Surrogate-model predictions

At the ML-HSE06 level, a complex of an extra, interstitial Li atom and an extra, interstitial N atom in monoclinic HfO2 shows a charge-neutral pair binding energy of 3.49 eV.